Estimates, from a fitted model

Columns: ML-estimated thermal conductivity [W/(m K)]; ML-estimated average volume per atom [Å³]; ML-estimated Young's modulus [gigapascals]; ML-estimated formation enthalpy [eV/atom]; ML-estimated incompressibility [GPa]
Ho2S2O: 2.6, 19.08, 122, -2.97, 102
Bi2Cs3I6Br3: 0.20, 44.0, 17.2, -1.12, 12.3
ErPPt: 12, 18.24, 147, -1.37, 141
Sn3Ni8Ge: 22, 13.23, 138, -0.26, 157
BiKSeO: 0.9, 24.3, 49.3, -1.13, 39.4
Cu3TaS3.31Se0.69 (P-43m, no. 215): 2.8, 20.4, 63, -0.70, 47.2
Si2Pt3S6: 8, 18.81, 82, -0.64, 66
K3Tl2Ag5Se7: 0.8, 26.6, 30.6, -0.52, 28.1
Er2PdAs2: 1.8, 21.1, 121, -1.36, 94
TiBaTe3 (P63cm, no. 185): 0.41, 31.7, 41.6, -1.26, 33.8
Br8GeO6: 1.2, 24.3, 19.4, -0.33, 13.3
Te0.92S0.08: 1.2, 32.8, 39.6, 0.00, 19.9
MnSbF9: 1.7, 13.74, 34.2, -2.33, 19.0
Ga2FeWSe6: 2.2, 22.7, 60, -0.58, 43.6
NiInNb: 7.5, 17.46, 167, -0.24, 147
Cd0.18Hg0.82Te: 0.9, 33.7, 37.8, -0.21, 42.4